Within ML-r2SCAN meta-GGA, Cr3Ga6Co10B3 (Cmcm, orthorhombic) is found to have a density of 8.36 g/cm³.
Co2NiFN (P4/mmm, tetragonal) was studied in ML-r2SCAN meta-GGA, where its density equals 6.77 g/cm³.
Within ML-r2SCAN+rVV10, Rb2RaBeSb2 (Pmc21, orthorhombic) is found to have a density of 4.74 g/cm³.
NbAl7 (Fm-3m, cubic) was studied in ML-r2SCAN meta-GGA, where its density equals 3.63 g/cm³.
Within ML-r2SCAN meta-GGA, ScTa8Cr3Si7 (Pm, monoclinic) is found to have a density of 10.7 g/cm³.
Within ML-r2SCAN+D4, Tl2Ge5Se12 (P63mc, hexagonal) is found to have a density of 5.45 g/cm³.
TlAuI2Br6 (P-1) was studied in ML-r2SCAN+rVV10, where its density equals 5.37 g/cm³.
Within ML-r2SCAN meta-GGA, UPdSb (P63/mmc, hexagonal) is found to have a density of 10.9 g/cm³.
Within ML-r2SCAN+rVV10, Cu3FeS6 (R-3) is found to have a density of 4.57 g/cm³.
Within ML-r2SCAN meta-GGA, YGa4N5 (Cmc21, orthorhombic) is found to have a density of 5.83 g/cm³.
Within ML-r2SCAN meta-GGA, Mg3Sc2CrN6 (P-1, triclinic) is found to have a density of 3.85 g/cm³.
Within ML-r2SCAN meta-GGA, K3AuH4 (Pmn21, orthorhombic) is found to have a density of 3.31 g/cm³.
TaRuP (F-43m, cubic) was studied in ML-r2SCAN meta-GGA, where its density equals 10.9 g/cm³.
K3TeF7 (Cm, monoclinic) was studied in ML-r2SCAN+D4, where its density equals 3.25 g/cm³.
Within ML-r2SCAN meta-GGA, Ba3Ga2O6 (P21, monoclinic) is found to have a density of 5.47 g/cm³.
Li2GaSiO3 (C2/m, monoclinic) was studied in ML-r2SCAN meta-GGA, where its density equals 3.23 g/cm³.
thallium hydroxide (P21/c, monoclinic) was studied in ML-optB86b-vdW, where its density equals 7.49 g/cm³.
Cu3GeO5 (C2/m, monoclinic) was studied in ML-r2SCAN+U, where its density equals 5.74 g/cm³.
Zr2Ag (C2/m) was studied in ML-r2SCAN meta-GGA, where its density equals 7.59 g/cm³.
Cs20Ag8BiAu2Ta9Se40 (F222, orthorhombic) was studied in ML-r2SCAN+rVV10, where its density equals 5.30 g/cm³.
Ba3InNp2O9 (P-3m1, trigonal) was studied in ML-r2SCAN meta-GGA, where its density equals 7.86 g/cm³.
Within ML-r2SCAN meta-GGA, ThIr6Li (P4/mmm, tetragonal) is found to have a density of 18.4 g/cm³.
Y2MnSnO6 (Ima2, orthorhombic) was studied in ML-r2SCAN+rVV10, where its density equals 5.76 g/cm³.
Within ML-r2SCAN+rVV10, Mn2HfSe4 (P21/m, monoclinic) is found to have a density of 6.40 g/cm³.